Task: estimate the ML-DFT (r2SCAN) result for trigonal Ta2SO (P-3).
Answer: α_V/3 at 300 K 6.6 10⁻⁶/K

Q: What does ML-r2SCAN, quasi-harmonic to first order give for orthorhombic silver tantalum oxide AgTa2O6 (Pbcn)?
A: The average linear CTE at 300 K (r2SCAN) is 4.7 10⁻⁶/K.

Q: What does ML-r2SCAN, quasi-harmonic to first order give for orthorhombic Mg2ZnTeS2 (Cmm2)?
A: The average linear CTE at 300 K (r2SCAN) is 6.6 10⁻⁶/K.

Task: estimate the ML-r2SCAN, quasi-harmonic to first order result for cubic cesium vanadium phosphide CsVP2 (Fd-3m).
Answer: average linear CTE at 300 K (r2SCAN) 8.5 10⁻⁶/K